Machine-learning estimates, not calculations

hexagonal GaN, Ga_i interstitial beside Ba in place of one Ga atom; ML-HSE06 (remark: shallow levels aren't counted); position of the +2/0 level above the VBM: 2.85 eV
α-quartz SiO2, Li_Si-N_i pair; ML-estimated HSE06 (remark: shallow levels aren't counted); transition level above valence band (0/-1): 2.84 eV
wurtzite AlN, Cd on Al's site next to Mg on Al's site; estimated HSE06 (remark: shallow levels aren't counted); transition level for -1/-2 relative to the VBM: 1.72 eV
fluorite CaF2, extra, interstitial Mn atom beside substitutional Al on the Ca sublattice; surrogate HSE06 (remark: shallow levels aren't counted); position of the +5/+4 level above the VBM: 0.99 eV
bixbyite Y2O3, complex of titanium replacing an yttrium atom and a zirconium atom occupying an yttrium site; estimated HSE06 (remark: shallow levels aren't counted); (+1/0) level measured from the valence band maximum: 4.7 eV
tetragonal GeO2, single Si atom replacing O next to B on the Ge sublattice; surrogate HSE06 (remark: shallow levels aren't counted); +5/+3 ionization level above the VBM: 1.31 eV
silicon, Au on Si's site next to Pd on Si's site; surrogate HSE06 (remark: shallow levels aren't counted); 0/-1 level, VBM-referenced: 0.6 eV
α-Al2O3, P on the O sublattice adjacent to a single Al vacancy; surrogate HSE06 (remark: shallow levels aren't counted); energy of the +4/+2 transition above the valence band top: 1.69 eV